## MgSn2 (space group #166)
ML-r2SCAN+rVV10 results
predicted band gap: 0.00 eV

## Te2Zn2As3 (space group C2/m)
ML-r2SCAN+rVV10 results
predicted band gap: 0.00 eV